- Si2(CN2)N2 (space group Aea2), Ga on Si's site: ML-hybrid DFT (HSE06) (remark: further charges may be stable) trap level Et − Ev (1+/0) 0.16 eV
- O7 Si2 Zr2 (1 1 0) surface (space group C2/m, no. 12): an ML model of the study of adsorption in HSE06+D4 (starting from r2SCAN's structures) adsorption energy E_ads of H₂O calculated using HSE06 with the D4 dispersion correction -1.16 eV